Output of a DFT surrogate for real and hypothetical materials (not first-principles results).

When ZrWCu6 [P4/mmm] is calculated with ML-r2SCAN, the resistivity times mean free path along best axis is 12.0 ×10⁻¹⁶ Ω m².

When Hf5Ge3O [P6_3/mcm, hexagonal] is calculated with ML-r2SCAN, the resistivity times mean free path along best axis is 15.7 ×10⁻¹⁶ Ω m².